Output of a DFT surrogate (not first-principles results)

Calculations on Hf<sub>2</sub>Sn (P6<sub>3</sub>/mmc) with ML-DFT-r2SCAN yield an E<sub>coh</sub> per atom of 5.61 eV/atom.
Calculations on C<sub>8</sub>H<sub>4</sub>CrO<sub>4</sub> (C222) with ML-r2SCAN+rVV10 and HSE06 yield a sub-gap reflectivity R of 0.075.